{"formula": "Ta35V5Si26", "sg": "P42/mnm", "xc": "ML-r2SCAN meta-GGA", "abs. cross section per particle volume (small sphere in water, 700–1350 nm) [μm²/μm³]": 4.14}
{"formula": "SrCaGaSiRu", "sg": "Immm, No. 71", "xc": "ML-r2SCAN meta-GGA", "abs. cross section per particle volume (small sphere in water, 700–1350 nm) [μm²/μm³]": 7.11}
{"formula": "ZrNb3Zn4", "sg": "Pmmm, No. 47", "xc": "ML-r2SCAN meta-GGA", "abs. cross section per particle volume (small sphere in water, 700–1350 nm) [μm²/μm³]": 4.54}
{"formula": "Sr5Ga8Cu2Ni6Sn2", "sg": "P3m1, No. 156", "xc": "ML-r2SCAN meta-GGA", "abs. cross section per particle volume (small sphere in water, 700–1350 nm) [μm²/μm³]": 6.11}
{"formula": "La5Y2Mg12Cu8Si8", "sg": "C2/m", "xc": "ML-r2SCAN meta-GGA", "abs. cross section per particle volume (small sphere in water, 700–1350 nm) [μm²/μm³]": 5.02}
{"formula": "Y3MnPd2In3", "sg": "P-62m, No. 189", "xc": "ML-r2SCAN meta-GGA", "abs. cross section per particle volume (small sphere in water, 700–1350 nm) [μm²/μm³]": 5.74}
{"formula": "Zn4RhPt", "sg": "C2/m", "xc": "ML-r2SCAN meta-GGA", "abs. cross section per particle volume (small sphere in water, 700–1350 nm) [μm²/μm³]": 5.31}
{"formula": "Mg3ScS4", "sg": "Cmmm", "xc": "ML-r2SCAN meta-GGA", "abs. cross section per particle volume (small sphere in water, 700–1350 nm) [μm²/μm³]": 17.7}
{"formula": "BaIrRh", "sg": "Pnma, No. 62", "xc": "ML-r2SCAN meta-GGA", "abs. cross section per particle volume (small sphere in water, 700–1350 nm) [μm²/μm³]": 4.46}
{"formula": "Ba3Sr21Ca8Zn14In2", "sg": "P4mm, No. 99", "xc": "ML-r2SCAN meta-GGA", "abs. cross section per particle volume (small sphere in water, 700–1350 nm) [μm²/μm³]": 6.61}
{"formula": "Co4CaZn5Sn", "sg": "P-6m2, No. 187", "xc": "ML-r2SCAN meta-GGA", "abs. cross section per particle volume (small sphere in water, 700–1350 nm) [μm²/μm³]": 4.71}
{"formula": "Pt2IrSn6", "sg": "P-31m, No. 162", "xc": "ML-r²SCAN+rVV10", "abs. cross section per particle volume (small sphere in water, 700–1350 nm) [μm²/μm³]": 5.38}
{"formula": "Y4B5Au2", "sg": "P2/m, No. 10", "xc": "ML-r2SCAN meta-GGA", "abs. cross section per particle volume (small sphere in water, 700–1350 nm) [μm²/μm³]": 8.28}
{"formula": "SrLa7Ag2Ir6", "sg": "C2/m, No. 12", "xc": "ML-r2SCAN meta-GGA", "abs. cross section per particle volume (small sphere in water, 700–1350 nm) [μm²/μm³]": 5.48}
{"formula": "Zr2HfNi4P4", "sg": "Pm, No. 6", "xc": "ML-r2SCAN meta-GGA", "abs. cross section per particle volume (small sphere in water, 700–1350 nm) [μm²/μm³]": 4.17}
{"formula": "ZrCaAg4", "sg": "Cmmm", "xc": "ML-r2SCAN meta-GGA", "abs. cross section per particle volume (small sphere in water, 700–1350 nm) [μm²/μm³]": 5.76}
{"formula": "AgCoSe2", "sg": "R-3m", "xc": "ML-r2SCAN meta-GGA", "abs. cross section per particle volume (small sphere in water, 700–1350 nm) [μm²/μm³]": 1.85}
{"formula": "Sr2RhPdIn4", "sg": "Amm2, No. 38", "xc": "ML-r2SCAN meta-GGA", "abs. cross section per particle volume (small sphere in water, 700–1350 nm) [μm²/μm³]": 6.48}
{"formula": "BaMg2PdGa", "sg": "I4mm", "xc": "ML-r2SCAN meta-GGA", "abs. cross section per particle volume (small sphere in water, 700–1350 nm) [μm²/μm³]": 4.80}
{"formula": "CuNiB2", "sg": "P-3m1, No. 164", "xc": "ML-r2SCAN meta-GGA", "abs. cross section per particle volume (small sphere in water, 700–1350 nm) [μm²/μm³]": 5.72}
{"formula": "Ca3Y4Cu3IrPd3", "sg": "Cmcm, No. 63", "xc": "ML-r2SCAN meta-GGA", "abs. cross section per particle volume (small sphere in water, 700–1350 nm) [μm²/μm³]": 6.27}
{"formula": "CaW4Pt12", "sg": "Im-3", "xc": "ML-r2SCAN meta-GGA", "abs. cross section per particle volume (small sphere in water, 700–1350 nm) [μm²/μm³]": 3.68}
{"formula": "Sc28CuNi24Ag4Rh7", "sg": "Pmm2, No. 25", "xc": "ML-r2SCAN meta-GGA", "abs. cross section per particle volume (small sphere in water, 700–1350 nm) [μm²/μm³]": 6.27}
{"formula": "ZrFeC2", "sg": "Amm2, No. 38", "xc": "ML-r2SCAN meta-GGA", "abs. cross section per particle volume (small sphere in water, 700–1350 nm) [μm²/μm³]": 5.33}
{"formula": "TaMn11Nb2Ga2Au2", "sg": "P-3m1, No. 164", "xc": "ML-r2SCAN meta-GGA", "abs. cross section per particle volume (small sphere in water, 700–1350 nm) [μm²/μm³]": 3.83}
{"formula": "Ba4Ag3", "sg": "R-3m, No. 166", "xc": "ML-r2SCAN meta-GGA", "abs. cross section per particle volume (small sphere in water, 700–1350 nm) [μm²/μm³]": 14.4}
{"formula": "Zn6Ga4Sn5C5", "sg": "Imm2, No. 44", "xc": "ML-r2SCAN meta-GGA", "abs. cross section per particle volume (small sphere in water, 700–1350 nm) [μm²/μm³]": 4.27}
{"formula": "Bi2PdGa3", "sg": "Pmm2, No. 25", "xc": "ML-r2SCAN meta-GGA", "abs. cross section per particle volume (small sphere in water, 700–1350 nm) [μm²/μm³]": 3.10}
{"formula": "Y2Au2Bi", "sg": "P4_2/mnm, No. 136", "xc": "ML-r2SCAN meta-GGA", "abs. cross section per particle volume (small sphere in water, 700–1350 nm) [μm²/μm³]": 4.03}
{"formula": "RaSc2Os", "sg": "Cmcm", "xc": "ML-r2SCAN meta-GGA", "abs. cross section per particle volume (small sphere in water, 700–1350 nm) [μm²/μm³]": 6.12}
{"formula": "Hf6Sn2Si", "sg": "P-62m, No. 189", "xc": "ML-r2SCAN meta-GGA", "abs. cross section per particle volume (small sphere in water, 700–1350 nm) [μm²/μm³]": 4.00}
{"formula": "InPdSe4S2", "sg": "C222, No. 21", "xc": "ML-r2SCAN meta-GGA", "abs. cross section per particle volume (small sphere in water, 700–1350 nm) [μm²/μm³]": 5.58}